Estimates for ideal, clean interfaces

{"compound": "Cd(0001) on MgAl2O4(001) (spinel structure)", "method": "ML-estimated r²SCAN+rVV10", "remark": "this method failed a lab check: a work of adhesion's change between two substrates", "reversible work per unit area to separate the interface into two free surfaces [J m-2]": 0.44}
{"compound": "C2/m CoGe(001) on Fm-3m Li2Se(110)", "method": "ML-estimated r²SCAN+rVV10", "remark": "this method failed a lab check: work of separation", "work per unit area to separate the interface into two free surfaces [J m-2]": 1.26}
{"compound": "Mg (0001) on a molybdenum disilicide-type MoSi2 (001) substrate", "method": "ML-estimated r²SCAN+rVV10", "remark": "this method has passed no lab check, and failed one on pairs that react", "reversible work per unit area to separate the interface into two free surfaces [J m-2]": 2}
{"compound": "cubic LaSe (100) on cubic CdSe (100)", "method": "ML-estimated r²SCAN+rVV10", "remark": "this method failed a lab check: work of separation", "work per unit area to separate the interface into two free surfaces [J m-2]": 1.14}
{"compound": "tetragonal TiAl (110) on orthorhombic Cs2S3 (110)", "method": "ML-estimated r²SCAN+rVV10", "remark": "this method failed a lab check: work of separation", "work per unit area to separate the interface into two free surfaces [J m-2]": 0.93}
{"compound": "monoclinic PbTi3O7 (001) on hexagonal CuScO2 (10-10)", "method": "ML-estimated r²SCAN+rVV10", "work per unit area to separate the interface into two free surfaces [J m-2]": 0.96}
{"compound": "Ce (111) on a V-terminated aluminium diboride-type VB2 (0001) substrate", "method": "ML-estimated r²SCAN+rVV10", "remark": "this method has passed no lab check, and failed one on pairs that react", "reversible work per unit area to separate the interface into two free surfaces [J m-2]": 3.35}
{"compound": "Fm-3m TaC(100) on Pnma IrSi(011)", "method": "ML-estimated r²SCAN+rVV10", "work per unit area to separate the interface into two free surfaces [J m-2]": 2.12}
{"compound": "P42/mnm MoO2(001) on P42/nmc HfO2(100)", "method": "ML-estimated r²SCAN+rVV10", "remark": "this method failed a lab check: work of separation", "work per unit area to separate the interface into two free surfaces [J m-2]": 1.66}
{"compound": "hexagonal La (0001) on trigonal Ag2BaS2 (0001)", "method": "ML-estimated r²SCAN+rVV10", "remark": "this method failed a lab check: work of separation", "work per unit area to separate the interface into two free surfaces [J m-2]": 1.87}
{"compound": "rhombohedral Ti5Al2C3 (0001) on rhombohedral double perovskite Ba2BiSbO6 (0001)", "method": "ML-estimated r²SCAN+rVV10", "remark": "this method failed a lab check: work of separation", "work per unit area to separate the interface into two free surfaces [J m-2]": 4.22}
{"compound": "Fd-3m Y2Ti2O7(110) on F-43m CuBr(110)", "method": "ML-estimated r²SCAN+rVV10", "work per unit area to separate the interface into two free surfaces [J m-2]": 0.42}
{"compound": "monoclinic Pd5B2 (100) on tetragonal Ba2PbO4 (110)", "method": "ML-estimated r²SCAN+rVV10", "remark": "this method failed a lab check: work of separation", "work per unit area to separate the interface into two free surfaces [J m-2]": 1.69}
{"compound": "tetragonal CdAs2 (100) on orthorhombic BaCu2S2 (101)", "method": "ML-estimated r²SCAN+rVV10", "work per unit area to separate the interface into two free surfaces [J m-2]": 0.77}
{"compound": "hexagonal Tm (0001) on orthorhombic Ag3Sn (001)", "method": "ML-estimated r²SCAN+rVV10", "work per unit area to separate the interface into two free surfaces [J m-2]": 2.71}
{"compound": "tetragonal CuBSe2 (101) on cubic SrTiO3 (110)", "method": "ML-estimated r²SCAN+rVV10", "work per unit area to separate the interface into two free surfaces [J m-2]": 0.96}
{"compound": "body-centered cubic Li (110) on monoclinic ScTaO4 (010)", "method": "ML-estimated r²SCAN+rVV10", "remark": "this method failed a lab check: work of separation", "work per unit area to separate the interface into two free surfaces [J m-2]": 1.24}
{"compound": "cubic LiI (100) on hexagonal LaSeF (0001)", "method": "ML-estimated r²SCAN+rVV10", "work per unit area to separate the interface into two free surfaces [J m-2]": 0.62}
{"compound": "C49 ZrSi2 (001) on NaCl-type ThP (100)", "method": "ML-estimated r²SCAN+rVV10", "work per unit area to separate the interface into two free surfaces [J m-2]": 1.54}
{"compound": "cubic CoSi (110) on cubic Ca3BiN (110)", "method": "ML-estimated r²SCAN+rVV10", "remark": "this method failed a lab check: work of separation", "work per unit area to separate the interface into two free surfaces [J m-2]": 1.48}
{"compound": "tetragonal KInTe2 (100) on cubic CuI (111)A", "method": "ML-estimated r²SCAN+rVV10", "work per unit area to separate the interface into two free surfaces [J m-2]": 0.36}
{"compound": "cubic RuAl (100) on hexagonal Re (10-10)", "method": "ML-estimated r²SCAN+rVV10", "work per unit area to separate the interface into two free surfaces [J m-2]": 5.62}
{"compound": "hexagonal NiAs (10-10) on orthorhombic Nb2C (100)", "method": "ML-estimated r²SCAN+rVV10", "work per unit area to separate the interface into two free surfaces [J m-2]": 3.6}
{"compound": "I4/mcm CoSn2(101) on Pm-3m ScAl3(100)", "method": "ML-estimated r²SCAN+rVV10", "work per unit area to separate the interface into two free surfaces [J m-2]": 1.74}
{"compound": "Cmcm ScGe(010) on Pm-3m PdCu3(100)", "method": "ML-estimated r²SCAN+rVV10", "work per unit area to separate the interface into two free surfaces [J m-2]": 2.81}
{"compound": "cubic InAs (110) on orthorhombic FeSe2 (010)", "method": "ML-estimated r²SCAN+rVV10", "work per unit area to separate the interface into two free surfaces [J m-2]": 0.63}
{"compound": "tetragonal WB (112) on hexagonal WC (10-10)", "method": "ML-estimated r²SCAN+rVV10", "work per unit area to separate the interface into two free surfaces [J m-2]": 4.08}
{"compound": "cubic Laves phase ScNi2 (110) on cubic Cu3NbS4 (110)", "method": "ML-estimated r²SCAN+rVV10", "remark": "this method failed a lab check: work of separation", "work per unit area to separate the interface into two free surfaces [J m-2]": 2.28}
{"compound": "cubic Laves phase LuIr2 (100) on tetragonal ZrSiSe (001)", "method": "ML-estimated r²SCAN+rVV10", "work per unit area to separate the interface into two free surfaces [J m-2]": 1.64}
{"compound": "P63/mcm Hf5Si3(10-10) on Cc Ga2Se3(010)", "method": "ML-estimated r²SCAN+rVV10", "remark": "this method failed a lab check: work of separation", "work per unit area to separate the interface into two free surfaces [J m-2]": 2.47}
{"compound": "rhombohedral PdCoO2 (0001) on cubic ZrIr3 (111)", "method": "ML-estimated r²SCAN+rVV10", "work per unit area to separate the interface into two free surfaces [J m-2]": 5.45}
{"compound": "TaN (11-20) (P-6m2) on cubic CoAl (110)", "method": "ML-estimated r²SCAN+rVV10", "work per unit area to separate the interface into two free surfaces [J m-2]": 3.55}